Crystal & Symmetry & Functional & Result \\
\hline
K2Co(WO3)2·4H2O & P21/c & ML-DFT-HSE06 & high-frequency relative permittivity 2.84 \\
InCoO$_3$ & No. 33 & ML-DFT-r2SCAN & r2SCAN high-frequency relative permittivity 6.88 \\